Rough figures, taken from calculations and perturbed at random.

Question: For crystalline MoW on an a-Al$_2$O$_3$ substrate, with 7 O/nm² at the interface (remark: a learned potential made the glass), what is the unrelaxed work of separation in approximate r²SCAN? Answer: about 1.50 J/m2.
The unrelaxed work of separation for crystalline Mo$_3$AlC$_4$ on an a-HfO$_2$ substrate, with 7 O/nm² at the interface (remark: a learned potential made the glass), according to approximate r²SCAN, is about 3.1 J/m2.
Applied to monolayer SnSe2 on Pd(111), approximate r²SCAN+rVV10 gives the unrelaxed work of separation W$_{sep}$ as 2.14 J/m2.
Next is AlBe on an a-SiO$_2$ substrate (remark: a learned potential made the glass), where approximate r²SCAN puts the unrelaxed work of separation at about 1.41 J/m2.
The approximate r²SCAN result for the unrelaxed work of separation of GaW on an a-HfSiO$_4$ substrate (remark: a learned potential made the glass) is 0.1 J/m2.
Density functional theory with approximate r²SCAN+rVV10 puts the unrelaxed work of separation W$_{sep}$ for MoSSe monolayer (Se side down) in contact with HfTe$_2$ at about 0.17 J/m2.
If approximate r²SCAN+rVV10 is used for SnS monolayer in contact with Y(0001) (remark: the sheet didn't stay whole), the resulting unrelaxed work of separation W$_{sep}$ is 4.46 J/m2.
Q: What is the approximate r²SCAN unrelaxed work of separation for crystalline Zr on an a-Al$_2$O$_3$ substrate, with 4.5 O/nm² at the interface (remark: a learned potential made the glass)? A: about 2.25 J/m2.
This section concerns Tc$_3$Cu on an a-HfO$_2$ substrate (remark: a learned potential made the glass), whose unrelaxed work of separation in approximate r²SCAN is 1.88 J/m2.
Approximate r²SCAN | Nb$_3$Rh on an a-SiO$_2$ substrate (remark: a learned potential made the glass) | unrelaxed work of separation | 1.9 J/m2
System: MoS$_2$ monolayer in contact with Tl(10$\bar{1}$0); functional: approximate r²SCAN+rVV10; unrelaxed work of separation W$_{sep}$: about 0.57 J/m2.
For reference, the approximate r²SCAN unrelaxed work of separation for crystalline TiAlN$_2$ on an a-Al$_2$O$_3$ substrate (remark: a learned potential made the glass) is 1.40 J/m2.
Method: approximate r²SCAN; property: unrelaxed work of separation; structure: NiPt on an a-SiO$_2$ substrate (remark: a learned potential made the glass); value: 0.20 J/m2.
Note that the approximate r²SCAN unrelaxed work of separation for Mn$_3$Pt on an a-SiO$_2$ substrate (remark: a learned potential made the glass) is 0.58 J/m2.
Next is crystalline W3Os on amorphous ZrO2 (remark: a learned potential made the glass), where approximate r²SCAN puts the unrelaxed work of separation at about 3.4 J/m2.
The approximate r²SCAN functional places the unrelaxed work of separation for PdTa on an a-HfO$_2$ substrate (remark: a learned potential made the glass) at 1.71 J/m2.
Going by approximate r²SCAN, the unrelaxed work of separation for Ru$_3$Ir on an a-HfO$_2$ substrate (remark: a learned potential made the glass) should be 2.42 J/m2.
